Estimates only: a machine-learned model predicted what each named method would give, and no value below is a calculation or measurement. Some random noise has been added.

In estimated HSE06, the association energy (energy released on pairing, with all species neutral) associated with the Te_O substitutional defect immediately neighbouring a single C interstitial in wurtzite ZnO is 0.0 eV.
For TiN(001) deposited over Mg at 0.59 monolayer coverage on Zr-ended aluminium diboride-type ZrB2(0001) (remark: not checked against measurements), the estimated r2SCAN relaxed separation work (lower of the values for leaving the impurity on the film or on the substrate) is about 0.82 J/m².
The value we adopt for the estimated r2SCAN relaxed separation work of the Ru(0001)/TaB(111) (CrB structure) interface with 11.5 S atoms per square nanometre (remark: not checked against measurements) is 1.71 J/m2.
Question: For the H_i defect and substitutional W on the Al site on neighbouring sites in θ-Al2O3, what is the pair binding strength (energy by which the neutral pair lies below its separate neutral constituents) in estimated HSE06? Answer: about 1.7 eV.
Going by estimated HSE06, the binding energy (separated minus paired, all defects neutral) for a defect pair in HfSiO4 with a single Ag atom replacing Si next to an interstitial S atom should be about 5.36 eV.
At the estimated HSE06 level, the interstitial detachment energy (cost of moving the added interstitial far from the cluster, all species neutral) for the complex formed when a single Cu interstitial joins the P4V complex in germanium is 3.70 eV.
Our estimated HSE06 estimate of the binding energy (neutral pair relative to its separate neutral parts, positive if bound) for the nearest-neighbour pair of substitutional Al on the Mg site and F at an interstitial site in MgO (Fm-3m) is 4.9 eV.
Going by estimated r2SCAN, the segregation energy (best interface site versus semiconductor bulk, negative values favour pile-up) for interstitial H at the plane of contact between Gd3Si5 and Ge(111) (remark: an idealized interface) should be about -2.2 eV.
When a single W adatom and one Cu atom adsorbed on the sheet side by side in monolayer WS2 (remark: all defects neutral) is treated with estimated HSE06, the defect-defect binding energy is 0.69 eV.
Here the neutral-pair binding energy (positive when the pair is more stable than its separate neutral parts) for Ru at an interstitial site paired with Ag occupying one Si site at nearest-neighbour distance in SiGe, ordered as zinc blende (the real alloy is random) is given by estimated HSE06 as about 1.76 eV.
For S at a site normally held by Si sitting between the ZrW2 film and the Si(110) surface (remark: an idealized interface), the segregation energy (best interface site versus semiconductor bulk, negative values favour pile-up) expected from estimated r2SCAN is -2.9 eV.
When substitutional Hf on the Si site adjacent to an empty Si lattice site in Si2N2O (Cmc21) (remark: all defects neutral) is treated with estimated HSE06, the defect-pair binding energy is 3.09 eV.
